Crystal & Theory & Remark & Barrier height Φ_Bn [eV] \\
\hline
film of Y2C on 3C-SiC (110) & ML-r2SCAN with HSE06 band edges & this method failed a lab check & 0.71 \\